A fitted model's guesses (not simulated directly)

[ML-r²SCAN+rVV10] orthorhombic Cu2HgSiS4 (110)/orthorhombic NiGe (101) interface (remark: this method failed a lab check): work of separation W_sep = 1.15 J/m^2